Estimated by a model fitted to DFT

P63/m Nb3Se4(10-10) on Fm-3m Co(100) was studied in ML-predicted r2SCAN+rVV10, where its work of separation per unit area equals 1.7 J/m^2.
Within ML-predicted r2SCAN+rVV10, P63/mmc MoS2(0001) on I-42d CuAlSe2(101) is found to have a work of separation per unit area of 0.2 J/m^2.
tetragonal K₂MgH₄(001) on a cubic Mg₃NF₃(100) substrate was studied in ML-predicted r2SCAN+rVV10, where its work of separation per unit area equals 1.3 J/m^2.
Within ML-predicted r2SCAN+rVV10, rutile IrO₂(100) on an antiperovskite Na₃OCl(110) substrate (remark: this method failed a lab check: work of separation) is found to have a work of separation per unit area of 1.3 J/m^2.
P-3m1 Ti2O(01-11) on P-3m1 CaMg2Bi2(10-11) was studied in ML-predicted r2SCAN+rVV10 (remark: this method failed a lab check: work of separation), where its work of separation per unit area equals 1.2 J/m^2.
Within ML-predicted r2SCAN+rVV10, monoclinic CuAl(001) on a cubic YP(100) substrate is found to have a work of separation per unit area of 1.8 J/m^2.
orthorhombic IrGe(011) on a rhombohedral La₄Ti₃O₁₂(10-14) substrate was studied in ML-predicted r2SCAN+rVV10 (remark: this method failed a lab check: work of separation), where its work of separation per unit area equals 1 J/m^2.
Within ML-predicted r2SCAN+rVV10, orthorhombic TiSi(001) on a Pu2C3-type Y₂C₃(110) substrate is found to have a work of separation per unit area of 2.7 J/m^2.
Pm-3m TmTl(111) on I4/mcm Hf2Ge(112) was studied in ML-predicted r2SCAN+rVV10, where its work of separation per unit area equals 2.9 J/m^2.
Within ML-predicted r2SCAN+rVV10, rhombohedral LaCuO₃(11-20) on a cubic LaAlO₃(110) substrate (remark: this method failed a lab check: work of separation) is found to have a work of separation per unit area of 3.6 J/m^2.
Within ML-predicted r2SCAN+rVV10, CrB-type TaB(010) on a tetragonal Sn(110) substrate is found to have a work of separation per unit area of 3.5 J/m^2.
Within ML-predicted r2SCAN+rVV10, Fm-3m Co2MnSi(110) on P4/mbm Ta3B2(100) is found to have a work of separation per unit area of 4.3 J/m^2.
rhombohedral Ni₃C(10-14) on a bcc Ta(100) substrate was studied in ML-predicted r2SCAN+rVV10, where its work of separation per unit area equals 5.4 J/m^2.
cubic ThN(111) on a cubic YPt₃(111) substrate was studied in ML-predicted r2SCAN+rVV10, where its work of separation per unit area equals 4 J/m^2.
L12 ScRh₃(111) on a rhombohedral RbTbSe₂(10-14) substrate was studied in ML-predicted r2SCAN+rVV10 (remark: this method failed a lab check: work of separation), where its work of separation per unit area equals 1.4 J/m^2.
Within ML-predicted r2SCAN+rVV10, Pm-3m YPt3(111) on Pm-3m Ni3Si(111) is found to have a work of separation per unit area of 3.5 J/m^2.